At the ML model of a dielectric-dependent hybrid + SOC level, the interface of β-Ga2O3 with β-(AlxGa1−x)2O3 (x = 0.125) (substrate: β-Al0.25In0.25Ga1.5O3(010)) (remark: this method failed a lab check) shows a VBO (β-Ga2O3 − β-Al0.25Ga1.75O3) of -0.03 eV.

At the ML-DFT (r2SCAN) level, the (331) surface of LaVO4 (space group Fm-3m) (from the bulk band edges) shows a valence band maximum below the vacuum level of 7.38 eV.